Q: What does ML-DFT-r2SCAN give for Be2SbGe2N5 in P21?
A: The cohesive energy is 4.62 eV/atom.

Task: estimate the ML-DFT-r2SCAN result for Ba4Pt3Au in Pmm2, no. 25.
Answer: cohesive energy 4.41 eV/atom